For the model, RbTb2Ag3Se5 gets an ML-estimated band gap of 1.9 eV.

For CsBaSbTe4: ML-estimated direct gap ≈ 0.86 eV

The ML-estimated fundamental gap of CsZn4Ga5Te12, for what it's worth, is 1.3 electronvolts.

The ML-estimated band gap energy of Zn0.9663Mg0.0197Te0.755Sb0.259 has a value of 1.60 eV.